# Approximate values from a learned model for possibly hypothetical materials

ML-r2SCAN+D3 gives a-S78As22 (remark: a learned potential made the glass) a predicted band gap (tail states excluded) of 2.21 eV.
ML-DFT-HSE06 gives amorphous Si57Al30Sr13 oxide (remark: a learned potential made the glass) a predicted bandgap with tail states of 5.61 eV.
ML-r2SCAN+D3 gives a-Ge41Si29Se17Te13 (remark: a learned potential made the glass) a predicted band gap (tail states excluded) of 1.30 eV.
ML-DFT-HSE06 gives glassy silicon aluminum oxynitride (Si₀.₇₁Al₀.₂₉O₁.₅₉N₀.₁₇₇) (remark: a learned potential made the glass) a predicted bandgap with tail states of 5.15 eV.
ML-DFT-HSE06 gives amorphous La50Si42Ti8 oxide (remark: a learned potential made the glass) a predicted bandgap with tail states of 5.15 eV.
ML-DFT-HSE06 gives amorphous Ge94Sr6 oxide (remark: a learned potential made the glass) a predicted bandgap with tail states of 4.59 eV.
ML-r2SCAN+D3 predicts that a-Te65As19Se16 (remark: a learned potential made the glass) has a predicted band gap (tail states excluded) of 0.99 eV.
ML-DFT-r2SCAN predicts that amorphous TiO2/Sc2O3-doped GeO2 (9.2 mol% TiO2 and 2.6 mol% Sc2O3) (remark: a learned potential made the glass) has a predicted bandgap with tail states of 3.69 eV.
ML-DFT-HSE06 predicts that amorphous Si44Al43La13 oxide (remark: a learned potential made the glass) has a predicted bandgap with tail states of 5.59 eV.
ML-DFT-r2SCAN gives a-Si0.6Sc0.25Mg0.15O0.97N0.5 (remark: a learned potential made the glass) a predicted bandgap with tail states of 3.17 eV.
ML-DFT-r2SCAN predicts that amorphous Se52Y48 oxynitride with 35% N (remark: a learned potential made the glass) has a predicted bandgap with tail states of 2.56 eV.
ML-DFT-r2SCAN predicts that a-Si0.95Ti0.05O1.36N0.43 (remark: a learned potential made the glass) has a predicted bandgap with tail states of 2.37 eV.
ML-DFT-HSE06 predicts that amorphous Ta2O5/Al2O3-doped SiO2 (8 mol% Ta2O5 and 5.7 mol% Al2O3) (remark: a learned potential made the glass) has a predicted bandgap with tail states of 5.18 eV.
ML-DFT-r2SCAN gives amorphous Al2O3/La2O3-doped SiO2 (11 mol% Al2O3 and 4.6 mol% La2O3) (remark: a learned potential made the glass) a predicted bandgap with tail states of 4.43 eV.
ML-DFT-r2SCAN predicts that amorphous Ga oxynitride with 11% N (remark: a learned potential made the glass) has a predicted bandgap with tail states of 2.70 eV.
ML-r2SCAN+D3 gives a-Se44Te41Sb9Ta6 (remark: a learned potential made the glass) a predicted band gap (tail states excluded) of 1.03 eV.
ML-DFT-HSE06 gives a-Te54Ga20Sb13Se13 (remark: a learned potential made the glass) a predicted band gap (tail states excluded) of 1.45 eV.
ML-r2SCAN+D3 gives a-S89Sb11 (remark: a learned potential made the glass) a predicted band gap (tail states excluded) of 1.95 eV.
ML-DFT-HSE06 gives amorphous Ge34S33Se33 (remark: a learned potential made the glass) a predicted band gap (tail states excluded) of 2.54 eV.
ML-DFT-HSE06 predicts that a-Ge42Te29Se29 (remark: a learned potential made the glass) has a predicted band gap (tail states excluded) of 1.50 eV.
ML-r2SCAN+D3 predicts that a-Te46Se29As25 (remark: a learned potential made the glass) has a predicted band gap (tail states excluded) of 1.12 eV.
ML-DFT-HSE06 gives a-Si0.61Ti0.39O1.26N0.49 (remark: a learned potential made the glass) a predicted bandgap with tail states of 3.04 eV.
ML-DFT-r2SCAN predicts that a-Si0.63Al0.21Y0.16O1.56N0.17 (remark: a learned potential made the glass) has a predicted bandgap with tail states of 4.02 eV.
ML-r2SCAN+D3 gives a-Te87Ga8Sb5 (remark: a learned potential made the glass) a predicted band gap (tail states excluded) of 0.85 eV.
ML-DFT-HSE06 predicts that a-Si0.67Sr0.16Ta0.1Ti0.07O1.17N0.48 (remark: a learned potential made the glass) has a predicted bandgap with tail states of 3.48 eV.
ML-r2SCAN+D3 predicts that a-Te47S37Si11Ga5 (remark: a learned potential made the glass) has a predicted band gap (tail states excluded) of 1.17 eV.
ML-DFT-r2SCAN predicts that amorphous Sr50Si35Y15 oxynitride with 25% N (remark: a learned potential made the glass) has a predicted bandgap with tail states of 2.72 eV.
ML-DFT-HSE06 predicts that a-Al2O3-SiO2-Y2O3-TiO2 (26.2 mol% Al2O3, 22.1 mol% TiO2 and 11.7 mol% Y2O3, balance SiO2) (remark: a learned potential made the glass) has a predicted bandgap with tail states of 4.66 eV.
ML-r2SCAN+D3 predicts that a-Se48Ge31Sb21 (remark: a learned potential made the glass) has a predicted band gap (tail states excluded) of 1.29 eV.
ML-DFT-HSE06 predicts that amorphous Si74La26 oxide (remark: a learned potential made the glass) has a predicted bandgap with tail states of 5.82 eV.
ML-DFT-HSE06 predicts that a-As54S46 (remark: a learned potential made the glass) has a predicted band gap (tail states excluded) of 2.35 eV.
ML-r2SCAN+D3 gives amorphous Sb16Ge5Se79 (remark: a learned potential made the glass) a predicted band gap (tail states excluded) of 1.24 eV.